Learned estimates of DFT results for real and hypothetical materials

## AlP₀.₃₁₂₅As₀.₆₈₇₅–AlAs heterointerface, strained to Al₀.₃₇₅In₀.₆₂₅P (001)
ML-HSE06 + SOC results
remark: this method failed a lab check
VBO (AlAs₀.₆₈₇₅P₀.₃₁₂₅ relative to AlAs): -0.07 eV

## AgSbSe2 (C2/c), (101) surface
ML-r2SCAN+rVV10 results
surface energy σ: 0.38 J/m²

## CaLuCl₄ (131) (Ama2)
ML-r2SCAN+D4 results
VBM depth below vacuum: 3.75 eV

## PbTi₀.₇₅Hf₀.₂₅O₃–Sr₀.₅Ba₀.₅TiO₃ heterointerface, strained to SrTiO₃ (001)
an ML model of a dielectric-dependent hybrid + SOC results
remark: this method failed a lab check
VBO (PbHf₀.₂₅Ti₀.₇₅O₃ relative to Ba₀.₅Sr₀.₅TiO₃): 0.80 eV

## CaMnGeMoN (Fmmm)
ML-DFT (r2SCAN) results
estimated band gap Eg: 0.00 eV

## Al₅CuGe (P4/mmm)
ML-DFT (r2SCAN) results
estimated band gap Eg: 0.00 eV

## AgCdPS₄ (I4̄)
ML-r2SCAN+rVV10 results
estimated band gap Eg: 2.46 eV

## TiN(001)/Ti-terminated 312 MAX-structured Ti₃AlC₂(0001) interface
ML-r2SCAN+rVV10 results
remark: this method failed a lab check
ideal work of separation: 2.85 J/m²

## C8H10BaN2O7 (C2/c)
ML-r2SCAN+rVV10 results
electron effective mass: 6.4 m₀

## a-Hf₁₈.₅Ti₁₄.₁Ca₁O₆₆.₃
ML-r2SCAN with HSE06's shift results
remark: a learned potential made the glass; this method failed a lab check
estimated Tauc band gap: 4.24 eV

## Os(0001)/scheelite-structured SrMoO₄(112) interface
ML-r2SCAN+rVV10 with HSE06 band edges results
Schottky barrier height for electrons: 1.23 eV

## amorphous indium-silicon-sulfur (15 at.% In, 53 at.% Si and 32 at.% S)
ML-r2SCAN+rVV10 results
remark: a learned potential made the glass
energy of formation ΔEf: -0.20 eV/atom

## Y₁₄LuNp₇U₂C₈ (C2/m)
ML-DFT (r2SCAN) results
plasma frequency: 1.20 eV

## RuW₁₈S₃₅ (P3m1), neutral vacancy on the Ru sublattice (VRu), Ru-rich
ML-r2SCAN+rVV10 results
formation enthalpy: 2.41 eV

## Ca₃Cu₁₈Sb₂Te₄ (P2/m)
ML-DFT (r2SCAN) results
incompressibility: 61 GPa

## Fe₃Si/F-terminated diamond(110) metal-semiconductor junction
ML-r2SCAN with HSE06 band edges results
remark: this method failed a lab check
Schottky barrier height for electrons: 0.92 eV

## a-Al₂₁.₇Ca₁₂.₅Si₈.₇La₅.₃O₁₅N₃₆.₈
ML-r2SCAN+rVV10 results
remark: a learned potential made the glass
energy of formation ΔEf: -1.90 eV/atom

## lithium calcium germanate (Li₂CaGeO₄) (P3₁21), (011̄2) slab
ML-DFT (r2SCAN) results
surface energy σ: 1.08 J/m²

## CdTiGe₂O₇ (C2)
ML-DFT (r2SCAN) results
valence-band hole effective mass: 3.02 m₀

## Sr₂Rh₃PdB₄ (P4̄m2)
ML-DFT (r2SCAN) results
estimated band gap Eg: 0.00 eV

## I4/mmm Ba2ZnN2(110) on P63mc CdBr2(0001) [4H polytype]
ML-r2SCAN+rVV10 with HSE06 band edges results
VBO (Ba₂ZnN₂ relative to CdBr₂): 3.49 eV

## Y₂In/GaN(101̄0) metal-semiconductor junction
ML-r2SCAN with HSE06 band edges results
remark: this method failed a lab check
Schottky barrier height for electrons: 0.92 eV

## nickel hexafluorosilicate (NiSiF₆) (R3̄)
ML-r2SCAN+U results
modulus of rigidity: 46.0 GPa

## amorphous germanium-silicon-tellurium-sulfur (24 at.% Ge, 6 at.% Si, 26 at.% Te and 44 at.% S)
ML-r2SCAN+rVV10 results
remark: a learned potential made the glass
Young's modulus (Y): 17.6 GPa

## Fm-3m PrH2(111) on F-43m BAs(111)A, fit 2
ML-r2SCAN+rVV10 with HSE06 band edges results
remark: this method failed a lab check; 4f levels left out
Schottky barrier height for electrons: 1.16 eV

## Sn3Ag2Zn3 (P-62m), (10-10) surface
ML-DFT (r2SCAN) results
electron work function: 4.30 eV

## Sb₂SiS₅ (I4mm)
ML-r2SCAN+rVV10 results
incompressibility: 20.9 GPa

## Sr₂HgS₃ (I4/mmm), Hg-on-Sr antisite defect (HgSr)
ML-hybrid DFT (HSE06) results
remark: further charges may be stable
(0/-1) CTL above the VBM: 1.47 eV

## SrTiMoO₆ (P312)
ML-DD-RSH-CAM with spin-orbit coupling results
estimated band gap Eg: 5.08 eV

## MgCuSb (F4̄3m)
ML-DFT (r2SCAN) results
intrinsic resistivity at 300 K: 22.4 μΩ·cm

## SnSb₂Te₄(0001) (R3̄m) on a LiGa(111) (Fd3̄m) substrate
ML-r2SCAN+rVV10 results
remark: this method failed a lab check
ideal work of separation: 0.66 J/m²

## Ag(001) on LaPO4(010) (monazite structure)
ML-r2SCAN+rVV10 with HSE06 band edges results
Schottky barrier height for electrons: 3.41 eV